ML estimates for known or invented materials:

Compound	Space group	Theory	Remark	Result
lanthanum gallium tantalum oxide (La3GaTa12O36)	Cm	ML-HSE06	-	predicted E_gap 4.44 eV
WSi2 on top of AlGaAs2(001)	-	ML-r2SCAN	-	interfacial energy per unit area (γ_int) 2.10 J/m²
intermetallic Ag3Zn5	P-4m2	ML-r2SCAN	-	average linear thermal expansivity at T = 300 K 22.5 ppm/°C
InxGa1−xP (x = 0.0625)/AlAs1−xPx (x = 0.125) heterostructure on a (001) GaP substrate	-	ML-HSE06 with spin–orbit coupling	this method failed a lab check	CBO (AlAs0.875P0.125 − In0.0625Ga0.9375P) -0.53 eV